Estimates from a network trained on simulations for materials that may not exist (not calculations)

## GaAs<sub>0.125</sub>P<sub>0.625</sub>Sb<sub>0.25</sub>/Zn<sub>0.625</sub>Cd<sub>0.375</sub>S<sub>0.375</sub>Se<sub>0.625</sub> interface, strained to AlAs<sub>0.6875</sub>P<sub>0.3125</sub> (001)
ML-HSE06 + spin-orbit coupling results
remark: this method failed a lab check
hole barrier from the first layer into the second: 1.09 eV

## In0.6875Ga0.3125As/In0.1875Al0.8125As0.75Sb0.25 on GaAs(001)
ML-HSE06 + spin-orbit coupling results
remark: this method failed a lab check
hole barrier from the first layer into the second: 0.14 eV

## GaP<sub>0.3125</sub>As<sub>0.6875</sub>/GaP<sub>0.125</sub>As<sub>0.875</sub> interface, strained to GaAs (001)
ML-HSE06 + spin-orbit coupling results
remark: this method failed a lab check
hole barrier from the first layer into the second: -0.05 eV

## CdSe<sub>0.8125</sub>S<sub>0.1875</sub>/Zn<sub>0.625</sub>Hg<sub>0.375</sub>Te interface, strained to GaAs (001)
ML-HSE06 + spin-orbit coupling results
remark: this method failed a lab check
hole barrier from the first layer into the second: -1.30 eV

## Al<sub>0.75</sub>Ga<sub>0.25</sub>As<sub>0.9375</sub>P<sub>0.0625</sub>/Ge interface, strained to Si (001)
ML-HSE06 + spin-orbit coupling results
remark: this method failed a lab check
hole barrier from the first layer into the second: -1.11 eV

## ZnTe/Zn0.875Mg0.125S0.375Te0.625 on AlAs0.625Sb0.375(001)
ML-HSE06 + spin-orbit coupling results
remark: this method failed a lab check
hole barrier from the first layer into the second: 0.50 eV

## In<sub>0.0625</sub>Al<sub>0.0625</sub>Ga<sub>0.875</sub>N/Al<sub>0.75</sub>In<sub>0.25</sub>N interface, strained to InN (10−10)
ML-HSE06 + spin-orbit coupling results
remark: this method failed a lab check
hole barrier from the first layer into the second: 0.25 eV

## GaSb/Hg0.0625Zn0.9375Te on ZnSe0.5Te0.5(001)
ML-HSE06 + spin-orbit coupling results
remark: this method failed a lab check
hole barrier from the first layer into the second: 0.72 eV

## Al<sub>0.5625</sub>In<sub>0.4375</sub>As/Al<sub>0.6875</sub>In<sub>0.3125</sub>As interface, strained to Al<sub>0.5</sub>Ga<sub>0.5</sub>As (110)
ML-HSE06 + spin-orbit coupling results
remark: this method failed a lab check
hole barrier from the first layer into the second: 0.10 eV

## In0.1875Ga0.8125As/ZnS0.5Se0.5 on GaAs(110)
ML-HSE06 + spin-orbit coupling results
remark: this method failed a lab check
hole barrier from the first layer into the second: 1.24 eV

## Si<sub>0.8125</sub>Ge<sub>0.15625</sub>Sn<sub>0.03125</sub>/Ge interface, strained to Si<sub>0.75</sub>Ge<sub>0.25</sub> (001)
ML-HSE06 + spin-orbit coupling results
remark: this method failed a lab check
hole barrier from the first layer into the second: -0.76 eV

## Al<sub>0.875</sub>In<sub>0.125</sub>As/Ga<sub>0.625</sub>In<sub>0.375</sub>P interface, strained to InP (001)
ML-HSE06 + spin-orbit coupling results
remark: this method failed a lab check
hole barrier from the first layer into the second: -0.15 eV

## Ga<sub>0.5</sub>In<sub>0.5</sub>As/Al<sub>0.25</sub>In<sub>0.75</sub>As interface, strained to In<sub>0.125</sub>Al<sub>0.875</sub>Sb (001)
ML-HSE06 + spin-orbit coupling results
remark: this method failed a lab check
hole barrier from the first layer into the second: 0.21 eV

## In<sub>0.25</sub>Ga<sub>0.75</sub>As<sub>0.3125</sub>Sb<sub>0.6875</sub>/Al<sub>0.9375</sub>Ga<sub>0.0625</sub>As<sub>0.0625</sub>Sb<sub>0.9375</sub> interface, strained to InAs (001)
ML-HSE06 + spin-orbit coupling results
remark: this method failed a lab check
hole barrier from the first layer into the second: 0.32 eV

## CdTe<sub>0.6875</sub>Se<sub>0.3125</sub>/InP<sub>0.75</sub>As<sub>0.25</sub> interface, strained to In<sub>0.875</sub>Al<sub>0.125</sub>As (001)
ML-HSE06 + spin-orbit coupling results
remark: this method failed a lab check
hole barrier from the first layer into the second: 0.23 eV

## Al<sub>0.5</sub>Ga<sub>0.5</sub>As<sub>0.3125</sub>P<sub>0.6875</sub>/In<sub>0.4375</sub>Al<sub>0.125</sub>Ga<sub>0.4375</sub>As interface, strained to AlP (001)
ML-HSE06 + spin-orbit coupling results
remark: this method failed a lab check
hole barrier from the first layer into the second: -0.83 eV

## Ga<sub>0.75</sub>In<sub>0.25</sub>Sb/Ga<sub>0.625</sub>In<sub>0.375</sub>Sb interface, strained to GaSb (001)
ML-HSE06 + spin-orbit coupling results
remark: this method failed a lab check
hole barrier from the first layer into the second: -0.04 eV

## Ga<sub>0.875</sub>Al<sub>0.125</sub>As/In<sub>0.3125</sub>Al<sub>0.6875</sub>As<sub>0.25</sub>P<sub>0.75</sub> interface, strained to GaP (001)
ML-HSE06 + spin-orbit coupling results
remark: this method failed a lab check
hole barrier from the first layer into the second: 0.67 eV

## AlAs0.0625P0.9375/Hg0.3125Zn0.625Mg0.0625S on GaP(001)
ML-HSE06 + spin-orbit coupling results
remark: this method failed a lab check
hole barrier from the first layer into the second: 0.27 eV

## Al<sub>0.4375</sub>In<sub>0.5625</sub>P/AlP<sub>0.5625</sub>As<sub>0.4375</sub> interface, strained to GaAs (001)
ML-HSE06 + spin-orbit coupling results
remark: this method failed a lab check
hole barrier from the first layer into the second: 0.03 eV

## InAs/In<sub>0.25</sub>Al<sub>0.25</sub>Ga<sub>0.5</sub>As<sub>0.25</sub>Sb<sub>0.75</sub> interface, strained to GaSb (001)
ML-HSE06 + spin-orbit coupling results
remark: this method failed a lab check
hole barrier from the first layer into the second: -0.39 eV

## Zn<sub>0.8125</sub>Cd<sub>0.1875</sub>S<sub>0.625</sub>Se<sub>0.375</sub>/AlSb<sub>0.375</sub>As<sub>0.625</sub> interface, strained to InP (001)
ML-HSE06 + spin-orbit coupling results
remark: this method failed a lab check
hole barrier from the first layer into the second: -1.04 eV

## Cd<sub>0.3125</sub>Zn<sub>0.6875</sub>Se/Zn<sub>0.125</sub>Mg<sub>0.875</sub>S<sub>0.3125</sub>Se<sub>0.6875</sub> interface, strained to ZnSe (110)
ML-HSE06 + spin-orbit coupling results
remark: this method failed a lab check
hole barrier from the first layer into the second: 0.92 eV

## GaP<sub>0.5625</sub>As<sub>0.4375</sub>/ZnSe interface, strained to GaAs (001)
ML-HSE06 + spin-orbit coupling results
remark: this method failed a lab check
hole barrier from the first layer into the second: 0.73 eV

## InAs/AlSb<sub>0.9375</sub>As<sub>0.0625</sub> interface, strained to InP (001)
ML-HSE06 + spin-orbit coupling results
remark: this method failed a lab check
hole barrier from the first layer into the second: -0.28 eV

## Mg<sub>0.5</sub>Hg<sub>0.5</sub>Se/AlSb<sub>0.875</sub>As<sub>0.125</sub> interface, strained to GaSb (001)
ML-HSE06 + spin-orbit coupling results
remark: this method failed a lab check
hole barrier from the first layer into the second: -1.04 eV

## Cd<sub>0.8125</sub>Zn<sub>0.1875</sub>Se/Al<sub>0.25</sub>In<sub>0.75</sub>As interface, strained to In<sub>0.6875</sub>Al<sub>0.3125</sub>Sb (001)
ML-HSE06 + spin-orbit coupling results
remark: this method failed a lab check
hole barrier from the first layer into the second: -0.64 eV

## Ga<sub>0.5</sub>In<sub>0.5</sub>As/In<sub>0.1875</sub>Al<sub>0.8125</sub>As<sub>0.6875</sub>Sb<sub>0.3125</sub> interface, strained to GaSb (001)
ML-HSE06 + spin-orbit coupling results
remark: this method failed a lab check
hole barrier from the first layer into the second: 0.14 eV

## ZnTe<sub>0.1875</sub>Se<sub>0.8125</sub>/In<sub>0.0625</sub>Al<sub>0.1875</sub>Ga<sub>0.75</sub>As<sub>0.875</sub>Sb<sub>0.125</sub> interface, strained to InP (001)
ML-HSE06 + spin-orbit coupling results
remark: this method failed a lab check
hole barrier from the first layer into the second: -0.69 eV

## Ge<sub>0.6875</sub>Si<sub>0.3125</sub>/Zn<sub>0.6875</sub>Cd<sub>0.1875</sub>Mg<sub>0.125</sub>S<sub>0.75</sub>Te<sub>0.25</sub> interface, strained to Ge (110)
ML-HSE06 + spin-orbit coupling results
remark: this method failed a lab check
hole barrier from the first layer into the second: 1.27 eV

## Ge/Al<sub>0.1875</sub>Ga<sub>0.8125</sub>As<sub>0.125</sub>P<sub>0.875</sub> interface, strained to Ge (110)
ML-HSE06 + spin-orbit coupling results
remark: this method failed a lab check
hole barrier from the first layer into the second: 0.98 eV

## In<sub>0.3125</sub>Ga<sub>0.6875</sub>As<sub>0.125</sub>Sb<sub>0.875</sub>/Ga<sub>0.625</sub>Al<sub>0.375</sub>Sb interface, strained to InAs (001)
ML-HSE06 + spin-orbit coupling results
remark: this method failed a lab check
hole barrier from the first layer into the second: 0.19 eV